Sn-In compound Sn5In22 (space group Fdd2), one indium and one tin atom with their lattice sites swapped, charge: 0
functional: ML-DFT-r2SCAN
energy to exchange two nearby atoms: -0.1 eV

Au-Ti-Sn compound Au2TiSn (space group Fm-3m), one tin and one titanium atom with their lattice sites swapped, charge: 0
functional: ML-DFT-r2SCAN
energy to exchange two nearby atoms: 0.9 eV

Sr-Pd-Al compound Sr2Pd2Al (space group C2/c), one aluminum and one palladium atom with their lattice sites swapped, charge: 0
functional: ML-DFT-r2SCAN
energy to exchange two nearby atoms: 1.1 eV

CaAuGe (space group F-43m), Au and Ge on each other's sites, charge: 0
functional: ML-r2SCAN+rVV10
energy to exchange two nearby atoms: 0.3 eV

SrCo2Si (strontium cobalt silicide) (space group R-3m), one cobalt and one silicon atom with their lattice sites swapped, charge: 0
functional: ML-DFT-r2SCAN
energy to exchange two nearby atoms: 1.4 eV

MnY6Si2S14 (space group P3), one manganese and one silicon atom with their lattice sites swapped, charge: 0
functional: ML-DFT-r2SCAN
energy to exchange two nearby atoms: 1.9 eV

La-Al-Sn compound LaAlSn (space group I41md), one aluminum and one tin atom with their lattice sites swapped, charge: 0
functional: ML-DFT-r2SCAN
energy to exchange two nearby atoms: 0.3 eV

NaFeO2 (space group R3), Fe and Na on each other's sites, charge: 0
functional: ML-r2SCAN+rVV10
energy to exchange two nearby atoms: 1.9 eV

distrontium germanide (Sr2Ge) (space group Pnma), one germanium and one strontium atom with their lattice sites swapped, charge: 0
functional: ML-DFT-r2SCAN
energy to exchange two nearby atoms: 4.7 eV

NaPa3P4 (sodium protactinium phosphide) (space group R-3m), one phosphorus and one sodium atom with their lattice sites swapped, charge: 0
functional: ML-r2SCAN+rVV10
energy to exchange two nearby atoms: 3.8 eV

Ru-Ga compound RuGa3 (space group P42/mnm), one gallium and one ruthenium atom with their lattice sites swapped, charge: 0
functional: ML-DFT-r2SCAN
energy to exchange two nearby atoms: 4.0 eV

Ti-Pt compound Ti5Pt4 (space group P63/mcm), one platinum and one titanium atom with their lattice sites swapped, charge: 0
functional: ML-DFT-r2SCAN
energy to exchange two nearby atoms: 1.2 eV

YIn2Ge20 (yttrium indium germanide) (space group Fd-3m), one germanium and one indium atom with their lattice sites swapped, charge: 0
functional: ML-DFT-r2SCAN
energy to exchange two nearby atoms: 0.6 eV

Cs2NaOsO6 (cesium sodium osmium oxide) (space group P1), one osmium and one sodium atom with their lattice sites swapped, charge: 0
functional: ML-DFT-r2SCAN
energy to exchange two nearby atoms: 3.5 eV

Ba-Rh-Sn compound Ba2RhSn (space group R3m), one barium and one rhodium atom with their lattice sites swapped, charge: 0
functional: ML-DFT-r2SCAN
energy to exchange two nearby atoms: 2.9 eV

K-Au compound KAu2 (space group P63/mmc), one potassium and one gold atom with their lattice sites swapped, charge: 0
functional: ML-DFT-r2SCAN
energy to exchange two nearby atoms: 2.0 eV

stannite-type copper magnesium tin sulfide, one tin and one magnesium atom with their lattice sites swapped, charge: 0
functional: ML-r2SCAN+rVV10
energy to exchange two nearby atoms: 1.2 eV

Ca2AgSi3 (calcium silver silicide) (space group Fddd), one silver and one silicon atom with their lattice sites swapped, charge: 0
functional: ML-DFT-r2SCAN
energy to exchange two nearby atoms: 1.3 eV

Nb5Ir3 (space group I4/mcm), Ir and Nb on each other's sites, charge: 0
functional: ML-DFT-r2SCAN
energy to exchange two nearby atoms: 1.4 eV

Ta2VNi4O11 (tantalum vanadium nickel oxide) (space group C2/c), one nickel and one tantalum atom with their lattice sites swapped, charge: 0
functional: ML-r2SCAN+U
energy to exchange two nearby atoms: 1.3 eV

MnSiP (space group P-62m), one manganese and one silicon atom with their lattice sites swapped, charge: 0
functional: ML-DFT-r2SCAN
energy to exchange two nearby atoms: 2.5 eV

GeS (space group Pnma), S and Ge on each other's sites, charge: 0
functional: ML-r2SCAN+rVV10
energy to exchange two nearby atoms: 3.6 eV

C18H14N2O6 (space group P-1), one carbon and one hydrogen atom with their lattice sites swapped, charge: 0
functional: ML-DFT-r2SCAN
energy to exchange two nearby atoms: 1.3 eV

zinc indate (ZnIn2O4) (space group Pna21), one zinc and one indium atom with their lattice sites swapped, charge: 0
functional: ML-DFT-r2SCAN
energy to exchange two nearby atoms: 0.6 eV

Sc-Hf-Fe compound ScHfFe4 (space group F-43m), one scandium and one hafnium atom with their lattice sites swapped, charge: 0
functional: ML-DFT-r2SCAN
energy to exchange two nearby atoms: 0.1 eV

Lu2WO5 (space group Pnma), Lu and W on each other's sites, charge: 0
functional: ML-DFT-r2SCAN
energy to exchange two nearby atoms: 2.8 eV

GaIn2P3 (gallium indium phosphide) (space group Cc), one indium and one gallium atom with their lattice sites swapped, charge: 0
functional: ML-DFT-r2SCAN
energy to exchange two nearby atoms: -0.1 eV

ZnGdAsO (space group P4/nmm), one gadolinium and one zinc atom with their lattice sites swapped, charge: 0
functional: ML-DFT-r2SCAN
energy to exchange two nearby atoms: 5.0 eV

Cu2GeO3 (space group Imm2), one copper and one germanium atom with their lattice sites swapped, charge: 0
functional: ML-r2SCAN+rVV10
energy to exchange two nearby atoms: 1.8 eV

inverse Heusler CoFe2Ge, one cobalt and one iron atom with their lattice sites swapped, charge: 0
functional: ML-DFT-r2SCAN
energy to exchange two nearby atoms: -0.1 eV

InGeTaO6 (space group P42nm), In and Ta on each other's sites, charge: 0
functional: ML-DFT-r2SCAN
energy to exchange two nearby atoms: 0.6 eV

Cd2CuRhO6 (space group P21/c), Rh and Cu on each other's sites, charge: 0
functional: ML-DFT-r2SCAN
energy to exchange two nearby atoms: 0.5 eV